Predictions of a model fitted to DFT for real and hypothetical materials (not simulated directly):

We ran ML-r²SCAN on an amorphous SiO$_2$/HfO$_2$ gate stack with 50% Ag–50% Ce oxide dipole layer (remark: a learned potential made the glass; this method failed a lab check; the HfO2 is largely crystalline) and found that its threshold shift is -0.673 V.
We ran an ML model of a dielectric-dependent hybrid with spin–orbit coupling on the junction between Ca$_{0.5}$Pb$_{0.5}$HfO$_3$ and Ba$_{0.5}$Pb$_{0.5}$ZrO$_3$ on PrScO$_3$(001) (remark: this method failed a lab check) and found that its hole barrier from the first layer into the second is 0.44 eV.
When the orthorhombic CaPd$_2$Ga(101) surface [Pnma] is calculated with ML-r²SCAN, the work function is 2.91 eV.
We ran ML-r²SCAN on triclinic In$_{17}$Mo$_2$TcTaO$_{36}$ [P1] and found that its shear modulus is 66 GPa.
We ran ML-r²SCAN on the interface between crystalline W$_3$Ir and ZrO$_2$ (remark: a learned potential made the glass) and found that its unrelaxed work of separation is 3.26 J/m².
When the tetragonal Sn$_4$Rh$_{15}$As(001) surface [P4/mmm] is calculated with ML-r²SCAN, the adsorption energy of O by r2SCAN is 0.64 eV.
We ran ML-r²SCAN on a dilute Ru solute in Hf [P63/mmc] and found that its heat of solution from its element is 0.50 eV.
When the junction between ZnO and In$_{0.3125}$Al$_{0.1875}$Ga$_{0.5}$N on GaN(0001) is calculated with ML-HSE06 with spin–orbit coupling (remark: this method failed a lab check), the hole barrier from the first layer into the second is -0.08 eV.
When a ZrW$_2$ contact to CdTe(110) is calculated with ML-r2SCAN with HSE06 band edges (remark: this method failed a lab check), the electron barrier is -0.07 eV.
When monoclinic Pb$_3$Sb$_8$S$_{15}$ [C2/c] is calculated with ML-r2SCAN+rVV10, the bulk modulus is 27.1 GPa.
We ran ML-r2SCAN+rVV10 on the neutral In vacancy in tetragonal In$_2$GaP$_3$ [I-4m2] (in the indium-rich limit) and found that its formation energy is 4.37 eV.
We ran ML-HSE06 with spin–orbit coupling on CdS0.375Te0.625/CdTe on HgTe(001) (remark: this method failed a lab check) and found that its hole barrier from the first layer into the second is -0.13 eV.
We ran ML-HSE on rhombohedral Ba$_9$YbGa$_9$Au$_{13}$ [R3] and found that its predicted band gap is 0.00 eV.
We ran ML-r²SCAN on amorphous Si69Sc31 oxynitride with 9% N (remark: a learned potential made the glass) and found that its formation energy is -2.94 eV/atom.
When Al-Sc-Ta-O glass (cation ratio Al:Sc:Ta = 81:13:6) is calculated with ML-r2SCAN+rVV10 (remark: a learned potential made the glass), the formation energy is -3.29 eV/atom.
When a Sn substitutional on In in monoclinic Cu$_3$In$_2$GaSe$_6$ [C2] is calculated with ML-HSE (remark: further charges may be stable), the transition level above valence band (+1/0) is 0.94 eV.